Source of all values: a machine-learned model estimating the named method's output, not calculations or measurements. Some random noise has been added.

Method: estimated HSE; property: neutral complex binding energy; structure: a single Li adatom and a single vanadium adatom on neighbouring sites in ML MoSe2; value: about 1.18 eV.
What does estimated HSE give for the association energy for neutral defects (> 0 is attractive) of an aluminum–chromium defect pair (Al(i)–Cr(Ga)) in CuAu-I ordered In0.5Ga0.5As (modeled as an ordered alloy)? 1.11 eV.
Estimated binding energy (positive if they attract) (between neutral defects) for titanium on the tin site next to a vanadium interstitial defect in tetragonal stannous oxide (estimated HSE): -0.4 eV.
If estimated HSE is used for interstitial H next to interstitial vanadium in ZnTe (F-43m), the resulting binding energy E<sub>b</sub> (neutral pair from neutral constituents, energy cost of separating the pair) is 2.22 eV.
Note on a defect pair of a vacant lanthanum site and a hafnium dopant on a lanthanum site (Va_La–Hf_La) in rhombohedral lanthanum aluminum oxide (R3̄c): complex binding energy (energy cost of separating the pair) for neutral pair from neutral constituents with estimated HSE is about 4.0 eV.
Note that the estimated HSE E_bind (neutral pair from neutral constituents, positive = bound) for Sb on O's site next to Te on O's site in β-Ga2O3 (C2/m) is about -0.1 eV.
With the estimated HSE functional, the pairing energy (neutral pair from neutral constituents, > 0 is attractive) for a complex of lanthanum substituting for gallium and silicon substituting for oxygen in ZnGaInO4 (P2/m, #10, long-range-ordered alloy) works out to about 0.41 eV.
In this work, the pairing energy (energy cost of separating the pair) for neutral defects for Au on Ga's site next to Bi on O's site in β-Ga2O3 (C2/m) at the estimated HSE level is about 2.6 eV.
